Approximate values from a learned model (not simulated directly):

compound, functional, remark, conduction-band edge of In₀.₁₈₇₅Ga₀.₈₁₂₅P above that of GaP₀.₆₈₇₅As₀.₃₁₂₅ [eV]
"GaPAs (As fraction 0.3125)/InGaP (In fraction 0.1875), strained to AlAs₀.₅P₀.₅ (001)", ML-HSE06+SOC, this method failed a lab check, 0.01